# Approximate values from a learned model for materials that may not exist (not first-principles results)

formula, symmetry, system, theory, remark, result
Si0.875Ge0.125/Si0.59375Ge0.40625 on GaAs(001), -, -, ML-HSE06 + spin-orbit coupling, this method failed a lab check, barrier height for electrons going from Si0.875Ge0.125 to Si0.59375Ge0.40625 0.25 eV
"Im-3m Li(100) on Fm-3m SrS(100), fit 2", -, -, ML-r2SCAN+rVV10, this method failed a lab check, work of separation (WoS) 0.50 J/m2
"tetragonal SnO2(100) covered by fluorite-type PrH2(110), fit 2", -, -, ML-r2SCAN+rVV10 with HSE06 band edges, this method failed a lab check; 4f levels left out, n-type Schottky barrier -0.60 eV
Al11Pt4, "P-1, no. 2", (1-10) surface, ML-RPBE, -, hydrogen adsorption energy calculated with the RPBE functional -0.21 eV
InZn3Mg4, "P4/mmm, no. 123", (210) surface, ML-RPBE, -, oxygen adsorption energy calculated with the RPBE functional -1.17 eV
amorphous HfO2–CuTa interface, -, -, ML-DFT (r2SCAN), a learned potential made the glass; this method failed a lab check, metal gate effective work function 3.87 eV
Fe11CrY, "Imm2, no. 44", -, ML-DFT (r2SCAN), -, Drude plasma energy ħΩ_p 2.91 eV
Ti6C2O, "P3m1, no. 156", (01-11) surface, ML-DFT (r2SCAN), -, E_vac − E_F 3.73 eV